ML-r²SCAN gives K4NaAuP2 (P63/mmc) (temperature: 300) an average LTC at room temperature excluding isotope scattering, from r2SCAN Boltzmann transport calculations of 0.97 W m-1 K-1.
ML-r2SCAN+rVV10 predicts that Rb2AsPPdSe5 (C2/m) (temperature: 300) has an average LTC at room temperature excluding isotope scattering, from r2SCAN Boltzmann transport calculations of 0.44 W m-1 K-1.
ML-r2SCAN+U gives Mg13Ni4VO18 (C2) (at a temperature of 300 K) a monoisotopic lattice thermal conductivity of 23.5 W m-1 K-1.
ML-r2SCAN+rVV10 gives ordered AlSb0.25P0.75 (P-43m) an average LTC at room temperature excluding isotope scattering, from r2SCAN Boltzmann transport calculations of 41 W m-1 K-1.
ML-r²SCAN predicts that MgTeO3 (Pnma) has an average LTC at room temperature excluding isotope scattering, from r2SCAN Boltzmann transport calculations of 3.8 W m-1 K-1.
ML-r2SCAN+U gives TaCdSe2O2 (C2) (at a temperature of 300 K) a monoisotopic lattice thermal conductivity of 2.79 W m-1 K-1.
ML-r2SCAN+rVV10 gives TlTe3 (P-42_1m) an average LTC at room temperature excluding isotope scattering, from r2SCAN Boltzmann transport calculations of 0.42 W m-1 K-1.
ML-r²SCAN gives Rb3Se2S (P-62m) (at a temperature of 300 K) a monoisotopic lattice thermal conductivity of 0.82 W m-1 K-1.
ML-r²SCAN predicts that ScGeAsO6 (P312) (at a temperature of 300 K) has a monoisotopic lattice thermal conductivity of 17.2 W m-1 K-1.
ML-r²SCAN predicts that Rb4Al6HW3N13 (Pc) (at a temperature of 300 K) has a monoisotopic lattice thermal conductivity of 4.5 W m-1 K-1.
ML-r²SCAN predicts that Nd2ZrTe3O11 (P-1) (at a temperature of 300 K) has a monoisotopic lattice thermal conductivity of 1.84 W m-1 K-1.
ML-r2SCAN+rVV10 predicts that SrPuO3 (R-3) (temperature: 300) has an average LTC at room temperature excluding isotope scattering, from r2SCAN Boltzmann transport calculations of 6.6 W m-1 K-1.
ML-r²SCAN gives Ba3GeO (Pnma) (at 300 K) a monoisotopic lattice thermal conductivity of 1.09 W m-1 K-1.
ML-r²SCAN predicts that La3Sc2Al3O12 (P-3c1) (at a temperature of 300 K) has a monoisotopic lattice thermal conductivity of 4.1 W m-1 K-1.
ML-r²SCAN predicts that AgFeO2 (R-3m) has an average LTC at room temperature excluding isotope scattering, from r2SCAN Boltzmann transport calculations of 21.0 W m-1 K-1.
ML-r²SCAN predicts that α-Li5GaO4 (temperature: 300) has an average LTC at room temperature excluding isotope scattering, from r2SCAN Boltzmann transport calculations of 6.3 W m-1 K-1.